Estimates for ideal, clean interfaces

compound; theory; remark; work of separation [J/m²]
antiperovskite Ti3InN(111)/hexagonal PdTe(10-10) stack; surrogate r²SCAN+rVV10; -; 2.56
rhombohedral Ti8C5(0001)/fcc Pb(111) stack; surrogate r²SCAN+rVV10; -; 2.68
orthorhombic YGe(010)/rhombohedral PdCoO2(01-12) stack; surrogate r²SCAN+rVV10; -; 2.61
hexagonal MoC(10-10)/cubic Li2Se(110) stack; surrogate r²SCAN+rVV10; this method failed a lab check: work of separation; 0.73
orthorhombic RuB2(001)/tetragonal AgYTe2(101) stack; surrogate r²SCAN+rVV10; this method failed a lab check: work of separation; 1.82
orthorhombic Co2Si(100)/orthorhombic FeAl6(111) stack; surrogate r²SCAN+rVV10; -; 4.47
P6/mmm VB2(10-11) on P63/mmc Sr(10-10); surrogate r²SCAN+rVV10; -; 1.97
hexagonal Be(0001)/zinc-blende BeTe(111)A stack; surrogate r²SCAN+rVV10; this method failed a lab check: work of separation; 0.87
orthorhombic V6Si5(010)/cubic Ag2O(100) stack; surrogate r²SCAN+rVV10; this method failed a lab check: work of separation; 3.87
monoclinic TiS3(001)/trigonal CaZn2As2(10-11) stack; surrogate r²SCAN+rVV10; -; 0.45
cubic SrS(100)/tetragonal PbF4(001) stack; surrogate r²SCAN+rVV10; -; 1.05
rhombohedral LaCuO3(01-12)/rhombohedral CdCN2(11-20) stack; surrogate r²SCAN+rVV10; this method failed a lab check: work of separation; 1.17
cubic ZrO2(110)/trigonal BaSb2O6(10-12) stack; surrogate r²SCAN+rVV10; -; 1.96
TiSi2(021) [Cmcm]/orthorhombic ZrPtGe(001) stack; surrogate r²SCAN+rVV10; -; 3.04
hexagonal Re(0001)/cubic YH2(111) stack; surrogate r²SCAN+rVV10; -; 2.89
Fm-3m BaF2(110) on F-43m AlSb(110); surrogate r²SCAN+rVV10; -; 0.95
P6/mmm TaB2(0001) on P63/mmc Zn(0001); surrogate r²SCAN+rVV10; -; 3.34
cubic VH2(111)/cubic CsF(100) stack; surrogate r²SCAN+rVV10; this method failed a lab check: work of separation; 0.32
Re(0001) on Nb-ended NbB2(0001) (aluminium diboride structure); surrogate r²SCAN+rVV10; this method has passed no lab check, and failed one on pairs that react; 5.62
fcc Pt(111)/cubic TiW(100) [bcc (100)] stack; surrogate r²SCAN+rVV10; -; 5.75
hexagonal LaZn5(0001)/fluorite-type PrH2(110) stack; surrogate r²SCAN+rVV10; -; 1.63
P42/nmc HfO2(001) on I-42m Cu2ZnGeS4(001); surrogate r²SCAN+rVV10; -; 0.94
tetragonal MoSi2(001)/tetragonal YSi2(101) stack; surrogate r²SCAN+rVV10; -; 2.53
cubic FeNi3(100)/hexagonal TiB2(0001) stack; surrogate r²SCAN+rVV10; -; 5.9